Estimates for ideal, clean interfaces

Fm-3m Pd(100) on P63/mcm Hf5Ge3(10-11)
functional: ML-predicted r²SCAN+rVV10
work of separation: 4.71 J/m²

hexagonal Ru(0001) deposited on cubic Ca(110)
functional: ML-predicted r²SCAN+rVV10
work of separation: 2.54 J/m²

α-Pt$_2$Si(101) deposited on cubic SrTiO$_3$(110)
functional: ML-predicted r²SCAN+rVV10
remark: this method failed a lab check: work of separation
work of separation: 1 J/m²

trigonal Sb$_2$Te(0001) deposited on α-Ga(100)
functional: ML-predicted r²SCAN+rVV10
work of separation: 0.65 J/m²

orthorhombic TiSi(001) deposited on hexagonal YGa$_2$(11-20)
functional: ML-predicted r²SCAN+rVV10
work of separation: 2.22 J/m²

orthorhombic IrSi(101) deposited on tetragonal InGaAs$_2$(001) [zincblende (100)]
functional: ML-predicted r²SCAN+rVV10
remark: this method failed a lab check: work of separation
work of separation: 1.57 J/m²

marcasite-type CuSe$_2$(010) deposited on cubic HfB$_{12}$(110)
functional: ML-predicted r²SCAN+rVV10
work of separation: 2.37 J/m²

Pna21 ZnCl2(010) on Fm-3m KCl(110)
functional: ML-predicted r²SCAN+rVV10
work of separation: 0.54 J/m²

orthorhombic YGe(010) deposited on Heusler Co$_2$MnGe(110)
functional: ML-predicted r²SCAN+rVV10
work of separation: 2.87 J/m²

Fm-3m Al(111) on Cmcm YGe(010)
functional: ML-predicted r²SCAN+rVV10
work of separation: 1.82 J/m²

D03 Fe$_3$Si(110) deposited on cubic Pd$_3$Sn(110)
functional: ML-predicted r²SCAN+rVV10
work of separation: 3.62 J/m²

tetragonal Mo$_2$B(001) deposited on fluorite-type NiSi$_2$(110)
functional: ML-predicted r²SCAN+rVV10
work of separation: 4.26 J/m²

P4/nmm ZrS(001) on Im-3m Na(100)
functional: ML-predicted r²SCAN+rVV10
work of separation: 0.5 J/m²

cubic TaIr$_3$(110) deposited on orthorhombic SrHfO$_3$(010)
functional: ML-predicted r²SCAN+rVV10
remark: this method failed a lab check: work of separation
work of separation: 2.61 J/m²

hexagonal WC(10-11) deposited on tetragonal HfO$_2$(101)
functional: ML-predicted r²SCAN+rVV10
remark: this method failed a lab check: work of separation
work of separation: 2 J/m²

hexagonal Cr$_2$AlC(0001) deposited on orthorhombic RuP$_2$(001)
functional: ML-predicted r²SCAN+rVV10
remark: this method failed a lab check: work of separation
work of separation: 4.6 J/m²

film of LaCrO₃(001) on ZnSiAs₂(110)
functional: ML-predicted r²SCAN+rVV10
work of separation: 1.73 J/m²

trigonal Sb$_2$Te(0001) deposited on hexagonal Y$_5$Ge$_3$(0001)
functional: ML-predicted r²SCAN+rVV10
work of separation: 2.28 J/m²

antiperovskite K$_3$AuO(100) deposited on sillenite Bi$_{12}$GeO$_{20}$(100)
functional: ML-predicted r²SCAN+rVV10
work of separation: 0.95 J/m²

P21/c Co2Al9(001) on I4/mmm Sr2ZnN2(001)
functional: ML-predicted r²SCAN+rVV10
remark: this method failed a lab check: work of separation
work of separation: 1.93 J/m²

I41/amd Mo2N(100) on P6/mmm Li3N(10-10)
functional: ML-predicted r²SCAN+rVV10
remark: this method failed a lab check: work of separation
work of separation: 1.52 J/m²

tetragonal MoSi$_2$(101) deposited on antiperovskite Na$_3$OCl(110)
functional: ML-predicted r²SCAN+rVV10
remark: this method failed a lab check: work of separation
work of separation: 1.35 J/m²

tetragonal Y$_2$BiO$_2$(001) deposited on perovskite YScO$_3$(100)
functional: ML-predicted r²SCAN+rVV10
remark: this method failed a lab check: work of separation
work of separation: 1.7 J/m²

Pnma Ir2Si(001) on P-3m1 Sc2C(01-11)
functional: ML-predicted r²SCAN+rVV10
work of separation: 3.94 J/m²